Compound & Space group & Method & Remark & Result \\
\hline
RbScMnWO6 & P2_1, #4 & ML-DFT-r2SCAN & - & shear modulus μ 33 GPa \\
RbSrNbSe4 (rubidium strontium niobium selenide) & P2_1/m, #11 & ML-r2SCAN+rVV10 & - & predicted VBM–CBM gap 2.0 eV \\
Ta2Cr4Ni8Pd2Pt & P4/m, #83 & ML-DFT-r2SCAN & - & predicted VBM–CBM gap 0.0 eV \\
β-AlIn0.5Ga0.5O3/β-Al0.5Ga1.5O3 on β-Ga2O3(001) & - & an ML model of a dielectric-dependent hybrid + SOC & this method failed a lab check & valence band offset ΔE_v (positive if lower in β-Al0.5Ga1.5O3) 0.0 eV \\